Output of a DFT surrogate (not calculations):

According to ML-r2SCAN, LuSc₃Al₈ (space group #160) has a shear modulus of 78 GPa.
According to ML-r2SCAN, Ca7NbCu8Si16 (space group P1) has a bulk modulus of 90 GPa.
According to ML-r2SCAN, Dy11Y5O24 (space group Cm) has a formation energy of -3.9 eV per atom.
According to ML-r2SCAN, NbAu2 on AlGaN2(10-10) has an interface energy of 1.4 J/m².
At the ML-r2SCAN+U level, Mn(H₂PO₄)₂ (space group #15) (remark: without LO-TO splitting) shows a highest zone-center phonon of 3285 cm⁻¹.
At the ML-r2SCAN level, a (112̄0)-oriented surface of TiGe₂ (space group #180) shows a surface energy of 1.4 J/m².
According to ML-r2SCAN, a (101̄2)-oriented surface of Zr₂SiC (space group #194) has a surface energy of 2.1 J/m².
According to ML-r2SCAN, a (213̄0)-oriented surface of Hf₂TlN (space group #194) has an adsorption energy of H by r2SCAN of -0.9 eV.
At the ML-r2SCAN level, Na3H2I (space group Immm) shows a predicted band gap of 4.3 eV.
At the ML-HSE06 level, Pr₃Mn₂V₃O₁₄ (space group #166) shows an electronic permittivity of 4.5.
At the ML-r2SCAN+rVV10 level, Sr₃Zn₃Te₂O₁₂ (space group #230) shows a hole mass of 6 m_e.
According to ML-r2SCAN with HSE06's shift, amorphous B₀.₅₃Al₀.₄₄Si₀.₀₃O₁.₅₁₅ (remark: a learned potential made the glass; this method failed a lab check) has a predicted Tauc gap of 6.9 eV.
At the ML-RPBE level, a (100)-oriented surface of In₉Ge₂SiSeAs₅ (space group #5) shows an adsorption energy of CO by RPBE of -0.1 eV.
At the ML-r2SCAN level, Y₃NiPd₄Pt₂Au₈ (space group #189) shows a shear modulus of 41 GPa.
At the ML-PBEsol level, a (110)-oriented surface of LiAl₃V₁₅Au (space group #107) shows a surface energy of 2.4 J/m².
According to ML-r2SCAN+U, Mn₂V₂ZnIn₂O₁₅ (space group #1) has a formation energy of -1.8 eV per atom.
At the ML-r2SCAN level, Y₂Pt₃AgAu₄ (space group #115) shows a shear modulus of 28 GPa.
At the ML-HSE06 level, an oxygen interstitial in CaSiO₃ (space group #74) (remark: further charges may be stable) shows a transition level above valence band (+1/0) of 0.6 eV.
At the ML-r2SCAN level, La₂(SeO₄)₃ (space group #15) shows a hole mass of 14 m_e.
According to ML-r2SCAN+rVV10, MoNi₃P₅ (space group #31) has a formation energy of -0.5 eV per atom.
At the ML-HSE06 level, AgScSe₂ (space group #15) shows an electronic permittivity of 9.
At the ML-r2SCAN+rVV10 level, the (10-10) surface of Ca2SeS (space group P-3m1) shows an ionization energy of 4.9 eV.
According to ML-r2SCAN, V₉S₈ (space group #1) (T = 300 K) has an isotopically pure lattice thermal conductivity of 8 W/(m K).
According to ML-HSE06, Ac₄CrGeSb₄Se₆ (space group #8) has a predicted band gap of 0.0 eV.